# A fitted model's guesses for possibly hypothetical materials

## amorphous Si0.77Al0.23O0.47N0.95
ML-DFT-r2SCAN results
remark: a learned potential made the glass
static dielectric constant: 7.9

## amorphous Hf72Si16Cr12 oxide
ML-DFT-r2SCAN results
remark: a learned potential made the glass
static dielectric constant: 15.2

## amorphous SnO2-MgO-In2O3-HfO2 (22.2 mol% MgO, 22.2 mol% HfO2 and 11.1 mol% In2O3, balance SnO2)
ML-DFT-r2SCAN results
remark: a learned potential made the glass
static dielectric constant: 15.4

## amorphous Al84Ni16 oxide
ML-DFT-r2SCAN results
remark: a learned potential made the glass
static dielectric constant: 9.1

## amorphous SiO2/Y2O3-doped Al2O3 (18.2 mol% SiO2 and 3.6 mol% Y2O3)
ML-DFT-r2SCAN results
remark: a learned potential made the glass
static dielectric constant: 8.4

## amorphous Al79La12Si9 oxide
ML-DFT-r2SCAN results
remark: a learned potential made the glass
static dielectric constant: 10.1

## amorphous Si0.57Ge0.28Hf0.15O2
ML-DFT-r2SCAN results
remark: a learned potential made the glass
static dielectric constant: 5.50

## amorphous Te49Zr29S12P10
ML-DFT-r2SCAN results
remark: a learned potential made the glass
static dielectric constant: 22.8

## amorphous CaO-doped ZrO2 (21 mol% CaO)
ML-DFT-r2SCAN results
remark: a learned potential made the glass
static dielectric constant: 21.5

## amorphous Co56H28N16 (2.139 g/cc)
ML-DFT-r2SCAN results
remark: a learned potential made the glass
static dielectric constant: 14.0

## amorphous S38Ge34Nb28
ML-DFT-r2SCAN results
remark: a learned potential made the glass
static dielectric constant: 19.5

## amorphous Ta2O5-WO3 (35.1 mol% Ta2O5, balance WO3)
ML-DFT-r2SCAN results
remark: a learned potential made the glass
static dielectric constant: 14.9

## amorphous Sn52In36Ba12 oxide
ML-DFT-r2SCAN results
remark: a learned potential made the glass
static dielectric constant: 14.7

## amorphous Y2O3-Bi2O3-TiO2 (42.3 mol% Bi2O3 and 7.7 mol% TiO2, balance Y2O3)
ML-DFT-r2SCAN results
remark: a learned potential made the glass
static dielectric constant: 21.2

## amorphous B0.8Si0.2O0.66N0.63
ML-DFT-r2SCAN results
remark: a learned potential made the glass
static dielectric constant: 4.66

## amorphous Al2O3-WO3-GeO2-MgO (33.1 mol% WO3, 9 mol% GeO2 and 7.5 mol% MgO, balance Al2O3)
ML-DFT-r2SCAN results
remark: a learned potential made the glass
static dielectric constant: 8.9

## amorphous ZnO-Al2O3-WO3 (24.1 mol% WO3 and 14.9 mol% Al2O3, balance ZnO)
ML-DFT-r2SCAN results
remark: a learned potential made the glass
static dielectric constant: 11.5

## amorphous TeO2/Ta2O5-doped GeO2 (9.8 mol% TeO2 and 8.7 mol% Ta2O5)
ML-DFT-r2SCAN results
remark: a learned potential made the glass
static dielectric constant: 8.4

## amorphous SiO2-CaO-Al2O3 (22.8 mol% CaO and 3.6 mol% Al2O3, balance SiO2)
ML-DFT-r2SCAN results
remark: a learned potential made the glass
static dielectric constant: 6.03

## amorphous In2O3-SnO2-Al2O3 (27.6 mol% SnO2 and 8.6 mol% Al2O3, balance In2O3)
ML-DFT-r2SCAN results
remark: a learned potential made the glass
static dielectric constant: 15.4

## amorphous Si78La19Ca3 oxide
ML-DFT-r2SCAN results
remark: a learned potential made the glass
static dielectric constant: 7.24

## amorphous ZnO-HfO2-Nb2O5-In2O3 (23.9 mol% HfO2, 5.4 mol% Nb2O5 and 3.3 mol% In2O3, balance ZnO)
ML-DFT-r2SCAN results
remark: a learned potential made the glass
static dielectric constant: 17.0

## amorphous ZnO-WO3-SiO2-GeO2 (14 mol% WO3, 10 mol% SiO2 and 7 mol% GeO2, balance ZnO)
ML-DFT-r2SCAN results
remark: a learned potential made the glass
static dielectric constant: 11.8

## amorphous In2O3-MgO-ZnO (29 mol% In2O3 and 28.4 mol% ZnO, balance MgO)
ML-DFT-r2SCAN results
remark: a learned potential made the glass
static dielectric constant: 13.4